Estimates, from a fitted model

For each compound: ML-estimated characteristic Debye temperature [kelvin]; ML-estimated linear thermal expansion coefficient [×10⁻⁶ K⁻¹]; ML-estimated formation enthalpy [eV per atom]; ML-estimated modulus of elasticity [GPa]
SrPtP (No. 109) 257 12.2 -1.2 103
Hg₀.₇Zn₀.₃Se 171 5.1 -0.40 48.9
HfCo2Ga4 366 12.6 -0.43 194
CeGe₂Rh 259 12.5 -0.9 118
H₅O 250 37.5 -0.33 8.3
Al₅RhTl 344 13.5 -0.36 125
LuCuGa₃ 302 15.7 -0.46 121
La2.92Ce0.08Ni2B2N3 327 10.9 -1.2 165
LiBa₂Si₃ 290 14.4 -0.50 66
NiIr 389 9.3 0.02 339
SrCu2Bi2 173 19.0 -0.35 48.9
KCuBi 172 29.3 -0.19 36.5
lutetium(III) selenide 216 9.5 -2.0 74
CaWO₃ (No. 221) 463 8.0 -2.6 220
Ni₀.₈₄₁₅Co₀.₀₀₈₅V₂Se₄ 272 13.4 -0.76 99
Li₀.₈₈Nb₃O₀.₅N₃.₅ (No. 193) 473 9.2 -1.3 303
GdPtSb₂ 203 12.8 -0.9 91
CoGe3Sr 310 15.5 -0.42 108
Nd₆Mg₂₃Sb 280 18.2 -0.21 55
CrGaFeCoNi 374 13.6 -0.19 190
HoB6 614 6.1 -0.44 203
CuSbSO 299 14.0 -0.74 82
In₂Fe 261 20.0 0.03 101
Y₅Er₃O₁₂ 439 8.2 -3.9 179